Machine-learning estimates, not calculations

Task: estimate the estimated r2SCAN+rVV10 result for TiO(201) on top of SrCuAs(101̄0) (remark: this method failed a lab check: work of separation).
Answer: work per unit area to separate the interface into two free surfaces 1.55 J/m²

Q: What does estimated r2SCAN+rVV10 give for FePt(100) on top of Cs₂O(101̄4) (remark: this method failed a lab check: work of separation)?
A: The work per unit area to separate the interface into two free surfaces is 1.6 J/m².

Q: What does estimated r2SCAN+rVV10 give for PtSi(101) on top of HfTe₅(010)?
A: The work per unit area to separate the interface into two free surfaces is 0.82 J/m².

Task: estimate the estimated r2SCAN+rVV10 result for RbTmS₂(0001) on top of BiSe₂(101̄).
Answer: work per unit area to separate the interface into two free surfaces 0.61 J/m²

Q: What does estimated r2SCAN+rVV10 give for a La(001) coating on ilmenite-structured ZnTiO₃(0001) (remark: this method failed a lab check: a work of adhesion's change between two substrates)?
A: The reversible work per unit area to separate the interface into two free surfaces is 2.24 J/m².

Q: What does estimated r2SCAN+rVV10 give for TaTe₂(201̄) on top of ScPd₃(111)?
A: The work per unit area to separate the interface into two free surfaces is 1.54 J/m².

Task: estimate the estimated r2SCAN+rVV10 result for a Sr(111) coating on rhenium trioxide-structured ReO₃(110) (remark: this method has passed no lab check, and failed one on pairs that react).
Answer: reversible work per unit area to separate the interface into two free surfaces 2.59 J/m²

Q: What does estimated r2SCAN+rVV10 give for Fm-3m PtIn2(110) on Cmcm VB(010)?
A: The work per unit area to separate the interface into two free surfaces is 3.14 J/m².